Estimates, from a fitted model

For each compound: ML-estimated volume per atom [Å³ per atom]; ML-estimated Debye characteristic temperature [kelvin]; ML-estimated melting point T_m [K]
KMnN = 17.26, 325, 1100
Na₂SrSbO₃F₃ = 14.29, 365, 1400
praseodymium manganese iodide Pr₈Mn₇I₇ = 28.7, 176, 1300
CSi2Li2 = 12.96, 677, 1200
terbium magnesium nitride TbMg₃N₃ (P6₃/mmc, no. 194) = 13.00, 577, 1800
BH₂Ag₃IN₂F₂ = 15.96, 165, 680
Ba2Cu2HfTe5 = 29.5, 182, 1500
Pb-Ni compound PbNi = 18.41, 212, 1100
calcium yttrium cobalt oxide CaY₂Co₂O₆ = 12.35, 432, 1900
Rb₁₂V₈GeO₄ = 30.6, 165, 930
K₂EuPTeO₈ = 14.94, 352, 1400
Pr3SAs5 = 23.4, 272, 1600
CrSi₆H₄Br₂O₂ (Cc, no. 9) = 18.01, 291, 730
KSSr = 38.0, 196, 1200
Hf-Pb-Pt compound Hf₂PbPt₂ = 19.39, 213, 1900
Sr₂YAlCu₂O₇ = 12.62, 467, 1800
CsSrAsS₃ = 30.1, 185, 1000
Pr-In-Rh compound PrIn₂Rh₂ = 20.8, 207, 1500
Li3V2BAs4H2O17 = 11.22, 444, 1000
RbCa₂Sb₃O₁₀ = 13.76, 470, 1700
zirconium tin sulfide ZrSnS = 20.2, 358, 1700
HAs₄ClO₆ = 15.68, 246, 620
YZnSbS = 24.6, 251, 1500
Cs₄PdI₂Cl₆ = 37.2, 118, 660
Re2Ir = 14.40, 432, 3000
europium iodide Eu₄I₅ = 39.8, 132, 1100
cesium gadolinium selenide CsGdSe₂ = 32.8, 195, 1700
Nd₃Ti₇I₃O₂₉ = 12.92, 446, 1500
Ho₆ErVRu₆O₂₅ = 12.05, 437, 1900
Na₂OsI₅N = 33.5, 113, 610
Nb2Fe17 = 12.49, 431, 1600
Yb-Pt compound Yb₇Pt₁₆ = 17.56, 224, 2200